Rough figures, taken from calculations and perturbed at random.

For reference, the approximate DFT-HSE06 energy barrier for migration along [0 0 1] for P migration by the interstitial mechanism in Si3N4 (P63/m, β-phase, charge -1) is 0.56 eV.
The energy barrier for migration along [0 1 0] for the N–vacancy pair moving on the O sublattice in monoclinic zirconium dioxide (q = -1), according to approximate DFT-r2SCAN, is about 2.81 eV.
For the migration energy in the (0 0 1) plane for He_i diffusion in 4H-silicon carbide (q = 0), the approximate DFT-r2SCAN value is 2.27 eV.
For C_i diffusion in garnet Y3Al5O12 (q = -2), the approximate DFT-HSE06 E_mig for 3D diffusion is about 1.43 eV.
Approximate DFT-r2SCAN | vanadium migration by the interstitial mechanism in WS2 (P63/mmc, bulk 2H, charge +2, unpaired electrons: 3) (remark: r2SCAN's barrier changed by -0.15 eV from the smaller supercell to the larger, so it may not be converged in the cell's size) | migration energy in the (0 0 1) plane | 0.99 eV
